Surrogate-model predictions

When Pnma TiSi(210) on Fm-3m ZrC(100) is calculated with surrogate r2SCAN+rVV10, the work of separation W_sep is 2.06 J/m2.
When a film of Cu(111) (Fm-3m) on Bi2O2S(110) (Pnnm) is calculated with surrogate r2SCAN+rVV10 (remark: this method failed a lab check: work of separation), the work of separation W_sep is 0.81 J/m2.